These calculated values have been blurred a little, so none is exact

approximate HSE06 gives Be at a site normally held by Ga immediately neighbouring Be occupying one Ga site in wurtzite GaN a transition level above valence band (-1/-2) of 1.02 eV.
approximate HSE06 gives the 1NN complex of the Si vacancy with the Li interstitial in diamond cubic Si in Fd-3m (remark: the atom fills the vacancy) a E(0/-1) − E_VBM of 0.09 eV.
approximate HSE06 gives the first-neighbour pair formed by the V_Hf defect and the H_i defect in monoclinic HfO2 in P21/c (remark: the host may rearrange around v_Hf–H_i(+1); v_Hf(+1) can rearrange into a lower defect; the host may rearrange around v_Hf(+1); a lower state of v_Hf(+1) may be missing) a binding energy (positive if they attract) (Fermi level at the host's own trapped hole's level) of 0.69 eV.
approximate HSE06 predicts that Ge on the Si sublattice next to the B_Si substitutional defect in 4H-SiC (remark: at or just beyond a band edge in HSE06) has a distance of the +1/0 level below the conduction band of 3.38 eV.